Estimates, from a fitted model

Columns: ML-estimated Debye temperature Θ_D [K]; ML-estimated bulk modulus [gigapascals]; ML-estimated modulus of elasticity [GPa]; ML-estimated melting point T_m [K]
Ga$_{8}$Co$_{17}$Zr$_{17}$Cu$_{8}$Fe$_{17}$Pd$_{33}$ = 320 162 171 1395
Na$_{2}$IrPb = 180 50.1 48.1 983
VC$_{0.8265}$N$_{0.0435}$ = 820 263 413 2632
Si$_{0.3}$Te$_{0.3}$Pb$_{0.7}$Se$_{0.7}$ = 160 36.6 39.2 969
YbSbCu$_{4}$ = 240 100 98 1281
F2 = 160 4.01 8.9 78.0
Ti$_{2}$Se$_{2}$WS$_{4}$ = 250 49.1 66 1383
NaP$_{2}$Ru$_{2}$ = 350 88 138 1502